# A fitted model's guesses for known or invented materials

With ML-hybrid DFT (HSE06), we obtain for RbYV2O7 in No. 13 a high-frequency dielectric constant ε_∞ of 3.17.
Calculations on Ba2TaN3 in No. 15 with ML-DFT (r2SCAN) yield a high-frequency dielectric constant ε_∞ of 5.61.
Calculations on Lu3La5O12 in No. 1 with ML-DFT (r2SCAN) yield a high-frequency dielectric constant ε_∞ of 4.03.
Calculations on C6H7NO3S in No. 29 with ML-DFT-PBEsol yield a high-frequency dielectric constant ε_∞ of 2.72.
Calculations on Li2BaSe2 in P31m with ML-DFT (r2SCAN) yield a r2SCAN electronic dielectric constant of 4.50.
Calculations on Ga4Ti3O12 in Pc with ML-DFT (r2SCAN) yield a high-frequency dielectric constant ε_∞ of 4.98.
Calculations on K2Ga2SbAsO7 in No. 1 with ML-hybrid DFT (HSE06) yield a high-frequency dielectric constant ε_∞ of 2.95.
With ML-DFT (r2SCAN), we obtain for HgMg6Se7 in No. 186 a r2SCAN electronic dielectric constant of 4.94.
With ML-hybrid DFT (HSE06), we obtain for Li8SeF6 in No. 148 a high-frequency dielectric constant ε_∞ of 2.49.
Calculations on V9O17 in P-1 with ML-hybrid DFT (HSE06) yield a high-frequency dielectric constant ε_∞ of 8.1.
With ML-DFT (r2SCAN), we obtain for K2Si3O7 in No. 69 a r2SCAN electronic dielectric constant of 2.33.
Calculations on Co9As3P6W3O40 in P1 with ML-r²SCAN+U and HSE06 yield a high-frequency dielectric constant ε_∞ of 3.28.
Calculations on TeBSe2 in No. 33 with ML-hybrid DFT (HSE06) yield a high-frequency dielectric constant ε_∞ of 8.9.
With ML-hybrid DFT (HSE06), we obtain for LaTcO4Cl in C2/m a high-frequency dielectric constant ε_∞ of 3.44.
Calculations on Ba2ZnO3 in No. 15 with ML-DFT (r2SCAN) yield a r2SCAN electronic dielectric constant of 4.04.
With ML-hybrid DFT (HSE06), we obtain for calcium ferrite (Fe2CaO4) a high-frequency dielectric constant ε_∞ of 5.13.
With ML-hybrid DFT (HSE06), we obtain for CuSc4O7 in Pm a high-frequency dielectric constant ε_∞ of 4.30.
Calculations on CsGdMo2O8 in P4/nnc with ML-hybrid DFT (HSE06) yield a high-frequency dielectric constant ε_∞ of 3.25.
With ML-DFT (r2SCAN), we obtain for CsRbLi4Ag2SeBr6 in No. 2 a r2SCAN electronic dielectric constant of 3.22.
Calculations on Ca3Cr2O9 in C2/c with ML-hybrid DFT (HSE06) yield a high-frequency dielectric constant ε_∞ of 3.42.
Calculations on Cu2ZrBr6 in No. 12 with ML-DFT (r2SCAN) yield a r2SCAN electronic dielectric constant of 4.66.
Calculations on La4NiO8 in No. 65 with ML-hybrid DFT (HSE06) yield a high-frequency dielectric constant ε_∞ of 5.06.
Calculations on Na3Li3As2 in No. 64 with ML-DFT (r2SCAN) yield a r2SCAN electronic dielectric constant of 6.59.
Calculations on CaBi2Te4 in No. 166 with ML-DFT (r2SCAN) yield a r2SCAN electronic dielectric constant of 13.9.
Calculations on KAl4In5Ag2Te2Se10 in No. 15 with ML-DFT (r2SCAN) yield a r2SCAN electronic dielectric constant of 7.17.
Calculations on Ba3Sc2O6 in No. 2 with ML-r²SCANh yield a high-frequency dielectric constant ε_∞ of 3.62.
Calculations on BaSrAm2AsCl9 in No. 5 with ML-hybrid DFT (HSE06) yield a high-frequency dielectric constant ε_∞ of 3.37.
Calculations on Nd2CuTiO6 in No. 2 with ML-r²SCANh yield a high-frequency dielectric constant ε_∞ of 4.91.
Calculations on Ba2FeRhC2S6F4 in No. 176 with ML-hybrid DFT (HSE06) yield a high-frequency dielectric constant ε_∞ of 4.83.
Calculations on NaAlBi8Se8S6 in No. 2 with ML-DFT (r2SCAN) yield a r2SCAN electronic dielectric constant of 12.2.
Calculations on NaScTi2O6 in No. 148 with ML-PBE0 yield a high-frequency dielectric constant ε_∞ of 3.66.
With ML-DFT (r2SCAN), we obtain for ScMn3Cd2Pt6O20 in No. 146 a high-frequency dielectric constant ε_∞ of 8.8.